Output of a DFT surrogate for known or invented materials

| formula | space group | system | functional | ionization potential (IP) [eV] |
|---|---|---|---|---|
| NiGa2SnO6(01-18) surface | R3 | from the bulk band edges | ML-r²SCAN+U | 7.6 |